According to ML-r2SCAN+U, CrBeO<sub>4</sub> (C2/m) has a 12 component of the elastic stiffness tensor in Voigt notation of 35 GPa.
According to ML-r²SCAN, ScRh (Pm-3m) has a 12 component of the elastic stiffness tensor in Voigt notation of 105 GPa.
According to ML-r2SCAN+U, MgB<sub>2</sub>O<sub>4</sub> (C2/c) has a 12 component of the elastic stiffness tensor in Voigt notation of 85 GPa.
According to ML-r²SCAN, B<sub>3</sub>AuBi<sub>2</sub> (Cm) has a 12 component of the elastic stiffness tensor in Voigt notation of 35 GPa.
According to ML-r²SCAN, Zr3W4Si4 (Immm) has a 12 component of the elastic stiffness tensor in Voigt notation of 179 GPa.
According to ML-r²SCAN, Ba<sub>2</sub>Cu<sub>2</sub>O<sub>5</sub> (Pnnm) has a 12 component of the elastic stiffness tensor in Voigt notation of 46 GPa.
At the ML-r²SCAN level, AuZnIO6 (P312) shows a 12 component of the elastic stiffness tensor in Voigt notation of 126 GPa.
According to ML-r²SCAN, HfTaNiRu (F-43m) has a 12 component of the elastic stiffness tensor in Voigt notation of 178 GPa.